Machine-learning estimates, not calculations

ilmenite-type CaSnO₃(011̄2) on a ZnAl₂O₄(100) substrate
functional: estimated r2SCAN+rVV10
work of interfacial separation: 2.69 J m-2

PdCu₃(100) on a HfN(100) substrate
functional: estimated r2SCAN+rVV10
work of interfacial separation: 2.88 J m-2

Mg(101̄1) on a Pd(100) substrate
functional: estimated r2SCAN+rVV10
work of interfacial separation: 3.86 J m-2

Pd₃Sn(100) on a RbN₃(001) substrate
functional: estimated r2SCAN+rVV10
remark: this method failed a lab check: work of separation
work of interfacial separation: 0.78 J m-2

KO(110) on a LiC(112) substrate
functional: estimated r2SCAN+rVV10
work of interfacial separation: 0.7 J m-2

I4/mmm Gd2BiO2(103) on Pm-3m YMg(110)
functional: estimated r2SCAN+rVV10
work of interfacial separation: 1.85 J m-2

Pm-3m TmAu(100) on Fm-3m Rb2TeCl6(100)
functional: estimated r2SCAN+rVV10
remark: this method failed a lab check: work of separation
work of interfacial separation: 0.86 J m-2

Pm-3m TbMg(100) on Pm-3m YAg(110)
functional: estimated r2SCAN+rVV10
work of interfacial separation: 2.13 J m-2

SrSn(111) on a Co₂AlSi₂(0001) substrate
functional: estimated r2SCAN+rVV10
work of interfacial separation: 1.72 J m-2

VTc(110) on a ZrGe(010) substrate
functional: estimated r2SCAN+rVV10
work of interfacial separation: 4 J m-2

ScPd₃(100) on an Ag₂BaGeS₄(100) substrate
functional: estimated r2SCAN+rVV10
remark: this method failed a lab check: work of separation
work of interfacial separation: 1.75 J m-2

MnAs(101̄1) on a MgO(100) substrate
functional: estimated r2SCAN+rVV10
remark: this method failed a lab check: work of separation
work of interfacial separation: 0.64 J m-2